Estimates from a network trained on simulations for known or invented materials (not first-principles results).

C8H10N4O4 (P-1) | ML-r2SCAN meta-GGA (remark: without LO-TO splitting) | highest phonon wavenumber at q = 0 (without LO–TO splitting): 3361 cm^-1
magnesium indium nitride (Mg3InN3) (Ima2) | ML-r2SCAN meta-GGA (remark: without LO-TO splitting) | highest phonon wavenumber at q = 0 (without LO–TO splitting): 651 cm^-1